| crystal | space group | method | predicted Eg [eV] |
|---|---|---|---|
| Lu2GeO4Se | No. 75 | ML-r2SCAN | 2.37 |